README: all listed values are machine-learned estimates of what the stated method would give and should not be cited as calculations or measurements. Some random noise has been added.

With the ML-DFT (r2SCAN) functional, the film-substrate work of separation (including relaxation, with the impurity remaining on the surface where it is more stable) for Al (001) deposited over H at 8.1 atoms per nm² on C40-structured TaSi2 (0001) (remark: not checked against measurements) works out to 1.5 J m⁻².
System: rock salt-structured HfC (001) covered first with Zr at 1.11 monolayer coverage and then with Y (0001) (remark: not checked against measurements); functional: ML-DFT (r2SCAN); work of separation: 2.32 J m⁻².
Based on ML-r²SCAN+rVV10, the relaxed work of adhesion for an overlayer of Fe (110) on Pd-ended delafossite-structured PdCoO2 (0001) with 2.9 atoms of P per square nanometre at the buried interface (remark: this method has passed no lab check, and failed one on pairs that react) is estimated at 4.89 J m⁻².
Question: For a film of In (101) on Al-ended 211 MAX-structured Ti2AlN (0001) with 4.4 atoms of H per square nanometre at the interface (remark: this method has passed no lab check, and failed one on pairs that react), what is the relaxed work of separation in ML-r²SCAN+rVV10? Answer: 1.2 J m⁻².
As for Rh (111)/X1 oxyorthosilicate-structured La2SiO5 (100) with Cl at a coverage of 0.59 ML between film and substrate (remark: this method failed a lab check: a work of adhesion's change between two substrates), the film-substrate work of separation (including relaxation, with the impurity remaining on the surface where it is more stable) with ML-r²SCAN+rVV10 comes out at about 0.7 J m⁻².
Density functional theory with ML-DFT (r2SCAN) puts the relaxed adhesion energy (work per area to split the interface, minimized over which surface keeps the impurity) for Rh (111)/rhombohedral perovskite-structured LaAlO3 (10-10) with 8.6e14 atoms/cm² of C between film and substrate (remark: not checked against measurements) at 0.3 J m⁻².
The table lists the ML-DFT (r2SCAN) impurity-modified work of separation for Sb (0001)/tugarinovite-structured WO2 (111) with Cl impurities at 3.6e14 cm⁻² between film and substrate (remark: not checked against measurements) as 0.22 J m⁻².
With exchange and correlation described by ML-DFT (r2SCAN), the work of separation (relaxed, with the impurity staying on whichever surface gives the lower energy) for an interface holding 7.2 N atoms per square nanometre between TiN (001) and Ta-ended 211 MAX-structured Ta2AlC (0001) (remark: not checked against measurements) is 1.1 J m⁻².
ML-DFT (r2SCAN) work of separation after relaxation for an interface holding 1.4e15 H atoms per square centimetre between Ag (111) and TaN (001) (rock salt type) (remark: not checked against measurements): 0.7 J m⁻².
ML-DFT (r2SCAN) | the interface between Nb (110) and ζ-Fe2N-structured Mo2C (111) containing C at 6.1 atoms per nm² (remark: not checked against measurements) | relaxed work of separation (cost per unit area of detaching the film, with the impurity on the more favourable face) | 3.6 J m⁻²
Density functional theory with ML-r²SCAN+rVV10 puts the relaxed film-substrate work of separation for the Cu (111)/rock salt-structured TiN (110) interface with 6.3 P atoms per square nanometre (remark: this method has passed no lab check, and failed one on pairs that react) at about 2.3 J m⁻².
ML-r²SCAN+rVV10 relaxed interfacial work of separation for Mo (110) on orthorhombic perovskite-structured LaScO3 (010) with N at an areal density of 13.8 nm^-2 trapped beneath the film (remark: this method failed a lab check: a work of adhesion's change between two substrates): about 0.93 J m⁻².
Checked the ML-DFT (r2SCAN) work of separation (relaxed, with the impurity staying on whichever surface gives the lower energy) for a film of Sn (100) on rock salt-structured LiF (001) with O impurities at 1.3e15 cm⁻² at the interface (remark: not checked against measurements) and got about 0.19 J m⁻².
With exchange and correlation described by ML-DFT (r2SCAN), the work of separation after relaxation for the Na (110)/TiO2-ended cubic perovskite-structured SrTiO3 (001) interface with Cl at a coverage of 3/4 ML (remark: not checked against measurements) is about 1.9 J m⁻².
For the relaxed work of separation (impurity left on the energetically preferred surface) of a layer of Ir (001) on a substrate of B-type pentoxide-structured Ta2O5 (110) with O at a dose of 5.5e14 cm^-2 sandwiched between them (remark: not checked against measurements), ML-DFT (r2SCAN) yields 0.5 J m⁻².
